Neural-network predictions for possibly hypothetical materials (not simulated directly)

Calculations on palladium dysprosium sulfide (PdDy2S4) [Pnma, No. 62] with ML-HSE06 (remark: without LO-TO splitting) yield a highest optical phonon frequency at Γ of 377 cm^-1.
With ML-r²SCAN, we obtain for calcium vanadium tungsten oxide (Ca2VWO6) [P1, No. 1] (remark: without LO-TO splitting) a highest optical phonon frequency at Γ of 767 cm^-1.
Calculations on Ra10Hf5Fe5O18F12 [P21/m] with ML-r²SCAN (remark: without LO-TO splitting) yield a highest optical phonon frequency at Γ of 736 cm^-1.
Calculations on Al2Cs3O12P3 [Cmc21, No. 36] with ML-r²SCAN (remark: without LO-TO splitting) yield a highest optical phonon frequency at Γ of 1212 cm^-1.
Calculations on Cd3In4Sn3Cl16 [Pmma] with ML-r²SCAN+rVV10 (remark: without LO-TO splitting) yield a highest optical phonon frequency at Γ of 274 cm^-1.
Calculations on copper zinc tin sulfide (Cu2ZnSnS4) [I-42m, No. 121] with ML-r²SCAN (remark: without LO-TO splitting) yield a highest optical phonon frequency at Γ of 344 cm^-1.
Calculations on Cu2In2Te3S [C2] with ML-r²SCAN+rVV10 (remark: without LO-TO splitting) yield a highest optical phonon frequency at Γ of 285 cm^-1.
Calculations on thallium tin sulfide (Tl2SnS3) [P-1, No. 2] with ML-r²SCAN+rVV10 (remark: without LO-TO splitting) yield a highest optical phonon frequency at Γ of 359 cm^-1.
With ML-r²SCAN+U, we obtain for GaOsO4 [P21/c] (remark: without LO-TO splitting) a highest optical phonon frequency at Γ of 800 cm^-1.
Calculations on sodium uranium plutonium nitride (Na2UPuN4) [P2/m, No. 10] with ML-r²SCAN (remark: without LO-TO splitting) yield a highest optical phonon frequency at Γ of 606 cm^-1.
Calculations on PbMn2F6 [C2/m] with ML-r²SCAN+U (remark: without LO-TO splitting) yield a highest optical phonon frequency at Γ of 424 cm^-1.
With ML-r²SCAN+rVV10, we obtain for Ba4Y3TaSb4 [P1] (remark: without LO-TO splitting) a highest optical phonon frequency at Γ of 182 cm^-1.
Calculations on niobium vanadium fluoride (NbVF5) [Pnma, No. 62] with ML-r²SCAN+U (remark: without LO-TO splitting) yield a highest optical phonon frequency at Γ of 613 cm^-1.
With ML-r²SCAN+rVV10, we obtain for Rb6ZnSe4 [P63mc] (remark: without LO-TO splitting) a highest optical phonon frequency at Γ of 178 cm^-1.
Calculations on LaOSe [I41/acd, No. 142] with ML-r²SCAN (remark: without LO-TO splitting) yield a highest optical phonon frequency at Γ of 453 cm^-1.
With ML-r²SCAN+U, we obtain for strontium manganese iridium sulfide (SrMnIrS6) [P312, No. 149] (remark: without LO-TO splitting) a highest optical phonon frequency at Γ of 399 cm^-1.